Machine-learning estimates, not calculations

The Na interstitial with Zn on the Ga sublattice as its nearest neighbour in zinc-blende GaAs was studied in surrogate HSE06, where its reaction energy gain for Zn_Ga(-1) + Na_i(+1) → Zn_Ga–Na_i(0) equals 0.4 eV.
The interstitial Pd atom in the +2 charge state in YF3 (orthorhombic) was studied in ML-r2SCAN, where its rate-limiting migration barrier equals 1.85 eV.